Predictions of a model fitted to DFT for known or invented materials

| Crystal | Symmetry | Case | Method | Ionization potential (IP) [eV] |
|---|---|---|---|---|
| orthorhombic Al2SeO6 | No. 60 | (010) surface plane | ML-DFT-r2SCAN | 8.2 |
| hexagonal Ca3AlN3 (calcium aluminum nitride) | No. 176 | (0001) surface plane | ML-DFT-r2SCAN | 3.9 |